Rough figures, taken from calculations and perturbed at random

## Hf0.5Zr0.5O2 in hafnia's polar orthorhombic form, with Hf and Zr in alternate (001) planes, 1NN complex of the La-on-Zr substitution with the F_O substitutional defect
approximate HSE06 results
binding energy for F_O(+1) + La_Zr(-1) → F_O–La_Zr(0): 0.23 eV